Machine-learning estimates

When Mg3ZnGe2O7 in P63/m (T/K = 300) is calculated with ML-DFT (r2SCAN), the lattice thermal conductivity without isotope scattering is 7.0 W m-1 K-1.
When gadolinium niobium oxide (GdNb7O19) in P-6c2 (T/K = 300) is calculated with ML-DFT (r2SCAN), the lattice thermal conductivity without isotope scattering is 1.78 W m-1 K-1.